Estimates for ideal, clean interfaces

estimated r2SCAN+rVV10 predicts that Pnma CoB(110) on Fm-3m NbN(100) has a work of separation of 3.13 J/m².

estimated r2SCAN+rVV10 gives the TaN(100) [Fm-3m]/LaTe(100) [Fm-3m] interface a work of separation of 1.39 J/m².